Surrogate-model predictions

1. zircon-type HfSiO4 (I41/amd), Se(i) diffusion, net charge +4: ML-estimated HSE06 migration barrier 1.96 eV